Estimates, from a fitted model

Columns: ML-estimated formation enthalpy [eV/atom]; ML-estimated shear modulus [GPa]; ML-estimated melting point T_m [K]; ML-estimated thermal conductivity [W/(m K)]
CuI2 -0.23 8.8 649 1.5
Sn7PdCl3F13 -2.08 10.6 606 0.78
ZrNb3 -0.06 28.6 2175 19
NdPtIO2 -2.01 26.4 1695 2.8
Ce0.1Y4.9Pb3 -0.66 37.2 1960 1.3
Ge3N5As -0.09 96 1416 20
BaSi3Ir -0.62 57 1682 18
CsZn13 -0.09 36.1 850 32
CdNi2 -0.02 48.8 1254 35
Mg2In3 (Pnnm) -0.14 16.3 644 64
IrH2 (I4/mmm) 0.10 58 965 38
Er2BiPO3 -2.66 37.3 1732 5.2
YbFe2 -0.09 42.7 1359 14
SiBFe (Cmcm) -0.29 129 1538 21
Sn16Se7 -0.27 17.8 721 4.9
Cl3Hg -0.62 5.9 393 0.66
Ce0.9Eu0.1O1.925 -3.77 78 2674 7.3
Ho2FeBr9 -1.64 8.6 780 1.0
PtSi2 -0.44 70 1438 30
Li3B20 -0.25 153 2031 40
Nb2.73Ni10.27 -0.26 86 1611 25
LuO (Fm-3m) -3.09 94 2839 28
MgS6O13 -1.38 12.5 424 2.3
Nd2HoFeTi2O10 -3.33 76 1889 2.0
LaCo2 -0.10 26.5 1274 11
NbAl0.7Cu1.3 -0.26 77 1544 18
As2IO6 -1.11 38.9 952 4.8
Mo4Ga19.45S1.55 -0.22 52 1002 2.0
AlFe2W -0.16 107 1951 19
BiBr9I3La3 -1.75 9.6 880 0.37
AgAl5Te8 -0.56 17.7 1235 1.6
HoBrO -3.29 28.4 1703 3.4